{"compound": "orthorhombic LaGaAs2", "space_group": "Cmc21", "method": "ML-DFT-HSE06", "predicted electronic band gap [eV]": 0.20}